Estimated by a model fitted to DFT

When the Mg–Cu complex (Mg(C)–Cuᵢ) in cubic carbon (space group Fd3̄m, no. 227) is calculated with ML-HSE, the binding energy (positive if they attract) (Fermi level at the valence band's top) is 1.48 eV.

We ran ML-HSE on the Ti–Y complex (Ti(La)–Y(La)) in hexagonal lanthanum sesquioxide and found that its binding energy (positive if they attract) (Ti_La(0) + Y_La(0) → Ti_La–Y_La(0)) is 0.1 eV.

When the Si–Mn complex (Si(As)–Mnᵢ) in ZB gallium monoarsenide is calculated with ML-predicted HSE, the binding energy (positive if they attract) (Si_As(-1) + Mn_i(+2) → Si_As–Mn_i(+1)) is 0.93 eV.

We ran ML-estimated HSE on the Ge–S complex (Ge(Zr)–S(O)) in monoclinic hafnium zirconate (space group Pc, no. 7) (ordered arrangement of the alloy atoms) and found that its binding energy (positive if they attract) (Fermi level at mid-gap) is 1.33 eV.

We ran estimated HSE on the Sc–K complex (Sc(Hf)–Kᵢ) in monoclinic hafnium(IV) oxide (space group P2₁/c, no. 14) and found that its binding energy (positive if they attract) (between neutral defects) is 5.56 eV.

When the In–Sc complex (In(Ti)–Sc(Sr)) in tetragonal strontium titanium trioxide is calculated with ML-HSE, the binding energy (positive if they attract) (Fermi level at the conduction band's bottom) is -0.04 eV.

We ran ML-estimated HSE on the K–N complex (Kᵢ–Nᵢ) in diamond cubic elemental silicon (space group Fd3̄m, no. 227) and found that its binding energy (positive if they attract) (K_i(+1) + N_i(0) → K_i–N_i(+1)) is 0.66 eV.

When Ga on Sn's site next to interstitial Fe in rutile SnO2 (space group P42/mnm) is calculated with ML-estimated HSE, the binding energy (positive if they attract) (Fermi level at the valence band's top) is 0.99 eV.

When the N–Zn complex (N(Ge)–Zn(Ge)) in diamond-cubic germanium is calculated with surrogate HSE, the binding energy (positive if they attract) (between neutral defects) is 1.72 eV.

When the vacancy–O complex (Vac(Zn)–Oᵢ) in monoclinic indium gallium zinc oxide (space group P2/m, no. 10) (ordered arrangement of the alloy atoms) is calculated with ML-predicted HSE, the binding energy (positive if they attract) (v_Zn(+1) + O_i(0) → v_Zn–O_i(+1)) is 1.6 eV.

We ran ML-predicted HSE on the Mg–vacancy complex (Mg(Ga)–Vac(Ga)) in hexagonal gallium mononitride and found that its binding energy (positive if they attract) (Mg_Ga(0) + v_Ga(+1) → Mg_Ga–v_Ga(+1)) is 1.01 eV.

When the Ga–Ti complex (Ga(Si)–Ti(Si)) in beta-trisilicon tetranitride (space group P6₃/m, no. 176) is calculated with ML-predicted HSE, the binding energy (positive if they attract) (Fermi level at the valence band's top) is 0.04 eV.

We ran ML-predicted HSE on a pair made of a substitutional vanadium impurity at the Ge site and a Co interstitial defect in zinc-blende SiGe (space group F4̄3m, no. 216) (ordered arrangement of the alloy atoms) and found that its binding energy (positive if they attract) (vanadium_Ge(+1) + Co_i(+1) → vanadium_Ge–Co_i(+2)) is 0.03 eV.

We ran surrogate HSE on the B–Cd complex (B(Si)–Cd(Si)) in sinoite (disilicon dinitride oxide) and found that its binding energy (positive if they attract) (between neutral defects) is 1.12 eV.

We ran ML-HSE on the Hf–Mo complex (Hf(Al)–Mo(Al)) in alpha-aluminum(III) oxide and found that its binding energy (positive if they attract) (Hf_Al(0) + Mo_Al(-1) → Hf_Al–Mo_Al(-1)) is 1.64 eV.

We ran surrogate HSE on Al on Ga's site next to B on Ga's site in β-Ga2O3 (space group C2/m) and found that its binding energy (positive if they attract) (Al_Ga(0) + B_Ga(+1) → Al_Ga–B_Ga(+1)) is 0.04 eV.